ML-r²SCAN gives a crystalline Nb3Ir/HfO2 stack, with 4.5 interfacial O atoms per nm² (remark: a learned potential made the glass) a unrelaxed work of separation of 3.58 J/m².
ML-r2SCAN+rVV10 gives Ge3(NO)6Cl6·8H2O (space group P-1) a mean electron mass of 2.38 m_e.
ML-r²SCAN gives Cs9Rb3Te2S4 (space group Cmcm) a mean electron mass of 0.37 m_e.
ML-r2SCAN+rVV10 with HSE06 band edges predicts that F-43m GaSb(110) on F-43m YNiSb(110) has a valence offset (film less substrate) of -0.20 eV.
ML-HSE06 predicts that the lithium tin niobium oxide Li24SnNb7O28 (space group P1) has an estimated band gap of 1.35 eV.
ML-r2SCAN+D4 gives the palladium aluminum selenide Pd8Al2Se (space group P4/mmm) a bulk modulus of 168 GPa.
ML-r²SCAN predicts that Au4HfIrPd4Zr (space group P-4m2) has an energy of formation of -0.54 eV/atom.
ML-r2SCAN+rVV10 with HSE06 band edges predicts that F-43m ZnSe(110) on P42/ncm AuBr(001) has a valence offset (film less substrate) of -0.35 eV.
ML-r2SCAN+rVV10 predicts that amorphous Si0.82Zr0.18O0.71N0.86 (remark: a learned potential made the glass) has a Young's modulus of 158 GPa.
ML-r2SCAN+D3 gives amorphous Ge6As24Te64Se6 (at.%) (remark: a learned potential made the glass) a formation energy of 0.10 eV/atom.
ML-r²SCAN gives a Sc3Lu/ZrO2 stack (remark: a learned potential made the glass) a unrelaxed work of separation of 5.10 J/m².
an ML model of a dielectric-dependent hybrid+SOC predicts that a CaSnO3/Ca0.5Pb0.5HfO3 heterostructure, (001) orientation, at the in-plane lattice constant of AgNbO3 (remark: this method failed a lab check) has a hole barrier from the first layer into the second of -1.91 eV.
ML-r2SCAN+rVV10 with HSE06 band edges predicts that Fd-3m C(110) on F-43m GaAs(100), fit 2 has a valence offset (film less substrate) of -0.65 eV.
ML-r²SCAN predicts that the barium gold gallium silicide Ba2Au4GaSi3 (space group P-4m2) has a bulk modulus of 82 GPa.
ML-RPBE gives the (110) face of tantalum silicide Ta2Si3 (space group Cmcm) an adsorption energy of CH3 by RPBE of 0.33 eV.
ML-r2SCAN+rVV10 predicts that S3SbY (space group Pnma) has a hole mass of 1.18 m_e.
ML-GGA-PBEsol gives the gadolinium niobium iridium oxide Gd5Nb4Ir3O7 (space group I4/mcm) a phonon-limited resistivity at 300 K of 57 μΩ cm.
ML-r²SCAN predicts that amorphous W8As14Se78 (at.%) (remark: a learned potential made the glass) has a static dielectric constant of 9.9.
ML-r²SCAN predicts that intermetallic YNiPt (space group Pnma) has a phonon-limited resistivity at 300 K of 30.1 μΩ cm.
ML-r2SCAN+rVV10 with HSE06 band edges gives fluorine incorporated on the lithium sublattice in lithium molybdenum sulfide Li2Mo3S4 (space group P1) (remark: further charges may be stable) a transition level above valence band (0/-1) of 1.05 eV.
ML-r²SCAN predicts that YbPtLa (space group P-62m) has a bulk modulus of 64 GPa.
ML-HSEsol predicts that the lithium gallium tin germanide Li7Ga7Sn7Ge (space group P3121) has an estimated band gap of 0.46 eV.
ML-r²SCAN predicts that Zn and Pd on each other's sites in intermetallic Hf6Pd7Zn16 (space group Fm-3m) (charge: 0) has an energy to exchange two nearby atoms of 0.27 eV.
ML-r²SCAN gives the magnesium nickel phosphide MgNi7P2 (space group I4/mmm) an estimated band gap of 0.00 eV.
ML-r²SCAN predicts that the barium yttrium gallium oxide Ba6Y5Ga2O8 (space group P4/mmm) has a mean linear thermal expansion at 300 K of 11.7 ppm/K.
ML-r2SCAN+U gives a neutral iron vacancy defect in As2Fe2NaO10Y (space group C2) (Fe-rich) a defect formation energy of 7.51 eV.
ML-r2SCAN+rVV10 gives F2O2Se2 (space group C2) an estimated band gap of 1.54 eV.
ML-r²SCAN predicts that AsBaFMn (space group P4/nmm) has a hole mass of 0.78 m_e.
ML-r2SCAN with HSE06 band edges predicts that manganese incorporated on the iron sublattice in copper iron tungsten oxide CuFeW2O8 (space group C2/c) (in the growth that favours it most) (remark: further charges may be stable) has a formation energy with Fermi level in mid gap of 0.21 eV.
ML-r²SCAN predicts that the (110) face of gadolinium zirconium scandium oxide Gd8Zr8Sc7O13 (space group I-4m2) has a work function of 2.96 eV.
ML-r²SCAN predicts that amorphous In2O3–Ga2O3–ZnO (29 mol% In2O3, 23.7 mol% Ga2O3, 47.3 mol% ZnO) (remark: a learned potential made the glass) has a static dielectric constant of 13.9.
ML-r²SCAN gives AlIr on amorphous SiO2 (remark: a learned potential made the glass) a unrelaxed work of separation of 1.03 J/m².